Surrogate-model predictions

With ML-HSE06, we obtain for Mo on Hf's site next to Sr on Hf's site in monoclinic HfO2 a binding energy for Mo_Hf(+2) + Sr_Hf(0) → Mo_Hf–Sr_Hf(+2) of 0.23 eV.
Calculations on the nearest-neighbour pair of a single Ca atom replacing Zr and B at a site normally held by Zr in m-ZrO2 with ML-predicted HSE06 yield an energy released by the reaction B_Zr(+1) + Ca_Zr(0) → B_Zr–Ca_Zr(+1) of 1.55 eV.
With estimated HSE06, we obtain for the Li interstitial in the first coordination shell of Se substituting for P in 3C-GaP a complex binding energy, Se_P(+1) + Li_i(+1) → Se_P–Li_i(+2) of -0.43 eV.
Calculations on niobium substituting for silicon next to tellurium on the carbon site in 4H-SiC with ML-HSE06 yield a complex binding energy for total charge 0 of 1.49 eV.
Calculations on the V_Si defect and an interstitial Na atom on neighbouring sites in silicon with estimated HSE06 yield a stabilization energy of the pair in v_Si(-2) + Na_i(+1) + e⁻ → v_Si–Na_i(-2) of 1.46 eV.
With surrogate HSE06, we obtain for a single Se atom replacing O as a nearest neighbour of substitutional S on the O site in zincite (ZnO) a binding energy (positive if they attract) (Fermi level at the valence band's top) of 0.48 eV.
Calculations on a nearest-neighbor pair of interstitial N and substitutional Li on the Ga sublattice in wurtzite GaN with ML-estimated HSE06 yield a binding energy (positive if they attract) (between neutral defects) of 4.07 eV.
Calculations on Na in place of one In atom paired with Sb on the Zn site in InGaZnO4 in P2/m (an ordered alloy) with ML-predicted HSE06 yield an equilibrium binding energy at mid-gap of 1.95 eV.
Calculations on Zr in place of one Mg atom beside B at a Mg site in rock-salt MgO with ML-HSE06 yield an association energy for B_Mg(+1) + Zr_Mg(+1) → B_Mg–Zr_Mg(+2) of 0.32 eV.
Calculations on the 1NN complex of Ni at an interstitial site with one Na atom in place of a host Ga atom in beta-Ga2O3 in C2/m with ML-estimated HSE06 yield a Fermi-level-dependent binding energy at the host's own trapped hole's level of 0.69 eV.
With ML-estimated HSE06, we obtain for the 1NN complex of interstitial Cu with interstitial Cu in quartz (SiO2) in P3221 a binding energy (positive if they attract) (Cu_i(-1) + Cu_i(-1) → Cu_i–Cu_i(-2)) of 0.05 eV.
Calculations on Sn on Si's site next to a vacancy of Si in SiGe, ordered as zinc blende (the real alloy is random) with estimated HSE06 yield a binding energy for E_F pinned at the valence band's top of 0.24 eV.
With ML-HSE06, we obtain for Na on In's site next to interstitial In in ZB InP a binding energy for E_F pinned at mid-gap of 2.9 eV.